Estimates for ideal, clean interfaces

Formula & Theory & Remark & Result \\
\hline
Fm$\bar{3}$m MnS(100) with a Fd$\bar{3}$m YRh$_{2}$(110) overlayer & ML-estimated r²SCAN+rVV10 & this method failed a lab check: work of separation & work of separation per unit area 2.03 J/m^2 \\
Amm2 BaTiO$_{3}$(100) with a Pa$\bar{3}$ PtP$_{2}$(100) overlayer & ML-estimated r²SCAN+rVV10 & - & work of separation per unit area 1.26 J/m^2 \\
F$\bar{4}$3m BAs(111)B with a P6$_{3}$/mmc Ti$_{3}$Al(0001) overlayer & ML-estimated r²SCAN+rVV10 & this method failed a lab check: work of separation & work of separation per unit area 3.03 J/m^2 \\
Fm$\bar{3}$m HfO$_{2}$(111) with a Pnnm RuSb$_{2}$(010) overlayer & ML-estimated r²SCAN+rVV10 & - & work of separation per unit area 0.45 J/m^2 \\
P63/mmc Er(0001) on Fm-3m Au(110) & ML-estimated r²SCAN+rVV10 & - & work of separation per unit area 3.79 J/m^2 \\
R$\bar{3}$c NdAlO$_{3}$(10$\bar{1}$1) with a P6$_{3}$/mmc Mg(10$\bar{1}$0) overlayer & ML-estimated r²SCAN+rVV10 & this method failed a lab check: work of separation & work of separation per unit area 1.21 J/m^2 \\
Ia-3 Gd2O3(110) on R-3c LaAlO3(10-14) & ML-estimated r²SCAN+rVV10 & - & work of separation per unit area 1.71 J/m^2 \\
Pm-3m PdCu3(100) on P4/mmm MnPd(110) & ML-estimated r²SCAN+rVV10 & - & work of separation per unit area 3.19 J/m^2 \\
P6$_{3}$/mmc WS$_{2}$(0001) with a P6$_{3}$/mmc WSe$_{2}$(0001) overlayer & ML-estimated r²SCAN+rVV10 & - & work of separation per unit area 0.39 J/m^2 \\
Pm-3m SrTl(111) on I4/mcm Mo5Ge3(110) & ML-estimated r²SCAN+rVV10 & - & work of separation per unit area 1.98 J/m^2 \\
Pnma Ir2Si(010) on I-42m V3S(110) & ML-estimated r²SCAN+rVV10 & - & work of separation per unit area 3.81 J/m^2 \\
Pm-3m SrTl(111) on Im-3m Li(110) & ML-estimated r²SCAN+rVV10 & - & work of separation per unit area 1.24 J/m^2 \\
Imma BaPbO$_{3}$(100) with a Fm$\bar{3}$m LaS(100) overlayer & ML-estimated r²SCAN+rVV10 & this method failed a lab check: work of separation & work of separation per unit area 3.88 J/m^2 \\
Pm$\bar{3}$m Sr$_{3}$SnO(100) with a Pm$\bar{3}$m HfIr$_{3}$(110) overlayer & ML-estimated r²SCAN+rVV10 & - & work of separation per unit area 2.73 J/m^2 \\
Fm$\bar{3}$m Rh(111) with a P6$_{3}$/mmc Ta$_{2}$AlC(0001) overlayer & ML-estimated r²SCAN+rVV10 & - & work of separation per unit area 6.38 J/m^2 \\
Fm-3m Ag(111) on P6/mmm TaB2(0001) & ML-estimated r²SCAN+rVV10 & - & work of separation per unit area 3.11 J/m^2 \\
Fdd2 Au$_{2}$O$_{3}$(010) with a Pnma PdGe(011) overlayer & ML-estimated r²SCAN+rVV10 & this method failed a lab check: work of separation & work of separation per unit area 2.79 J/m^2 \\
P6/mmm NbAu$_{2}$(10$\bar{1}$1) with a Fm$\bar{3}$m TiC(100) overlayer & ML-estimated r²SCAN+rVV10 & - & work of separation per unit area 2.3 J/m^2 \\
P6/mmm HfB$_{2}$(10$\bar{1}$1) with a Pm$\bar{3}$m YAg(110) overlayer & ML-estimated r²SCAN+rVV10 & - & work of separation per unit area 2.81 J/m^2 \\
R-3m Sb(0001) on Fm-3m TaC(100) & ML-estimated r²SCAN+rVV10 & - & work of separation per unit area 0.76 J/m^2 \\
La(111) on YPO4(100) (zircon structure) & ML-estimated r²SCAN+rVV10 & this method failed a lab check: a work of adhesion's change between two substrates & interface separation energy 1.15 J/m^2 \\
P4/nmm LaOF(001) with a R$\bar{3}$m MgAl$_{2}$Se$_{4}$(0001) overlayer & ML-estimated r²SCAN+rVV10 & - & work of separation per unit area 0.28 J/m^2 \\
I4/mmm Y$_{2}$BiO$_{2}$(101) with a Pm$\bar{3}$m HoMg(100) overlayer & ML-estimated r²SCAN+rVV10 & - & work of separation per unit area 2.27 J/m^2 \\
I4/mcm Cr$_{5}$B$_{3}$(101) with a Pnnm CrB$_{4}$(101) overlayer & ML-estimated r²SCAN+rVV10 & - & work of separation per unit area 4.71 J/m^2 \\